Estimates only: a machine-learned model predicted what each named method would give, and no value below is a calculation or measurement. Some random noise has been added.

Our ML-r2SCAN estimate of the relaxed separation work (lower of the values for leaving the impurity on the film or on the substrate) for Mo(110) bonded to Pd2Si(10-11) (Fe2P structure) with 3.5 S atoms per square nanometre in between (remark: not checked against measurements) is 1.38 J/m2.
[ML-r2SCAN+rVV10] The work of separation (relaxed separated slabs minus the joined interface, per unit area, with the impurity on its preferred side) for an overlayer of Ca(001) on Hf-ended HfB2(0001) (aluminium diboride structure) with 2.17 ML of O at the buried interface (remark: this method has passed no lab check, and failed one on pairs that react) is about 2.3 J/m2.
The ML-r2SCAN+rVV10 relaxed interfacial work of separation for Pt(111) bonded to lithium metasilicate-type Li2SiO3(100) with Cl at a coverage of 0.60 ML in between (remark: this method failed a lab check: a work of adhesion's change between two substrates) is 0.4 J/m2.
In ML-r2SCAN, the relaxed work of separation (impurity left on the energetically preferred surface) associated with Ni(111) deposited over 0.15 ML of Zr on Hf-ended orthorhombic perovskite-type SrHfO3(010) (remark: not checked against measurements) is 1.84 J/m2.
Note that the ML-r2SCAN+rVV10 work of separation after relaxation for Ag(111) on rutile-type IrO2(100) with 1 ML of N where the two meet (remark: this method has passed no lab check, and failed one on pairs that react) is about 0.7 J/m2.
We consider NaCl(001) (rock salt structure) covered first with Cl at an areal density of 5.8 nm^-2 and then with Ta(110) (remark: not checked against measurements), for which the ML-r2SCAN relaxed work of separation (cost per unit area of detaching the film, with the impurity on the more favourable face) is 0.09 J/m2.
What does ML-r2SCAN+rVV10 give for the work of separation (relaxed, with the impurity staying on whichever surface gives the lower energy) of the In(101)-on-Al-ended 211 MAX-type Ta2AlC(0001) interface carrying H impurities at 9.2e14 cm⁻² (remark: this method has passed no lab check, and failed one on pairs that react)? 1.17 J/m².
Checked the ML-r2SCAN+rVV10 interfacial work of separation (both surfaces relaxed, impurity retained by the one that binds it more strongly) for baddeleyite-type HfO2(-111) covered first with 0.29 ML of N and then with Ru(0001) (remark: this method failed a lab check: a work of adhesion's change between two substrates) and got 1.3 J/m2.
Going by ML-r2SCAN+rVV10, the relaxed adhesion energy (work per area to split the interface, minimized over which surface keeps the impurity) for a film of CuAu(101) on B-ended aluminium diboride-type NbB2(0001) with 4.0e14 O atoms per square centimetre at the interface (remark: this method has passed no lab check, and failed one on pairs that react) should be 1.3 J/m2.
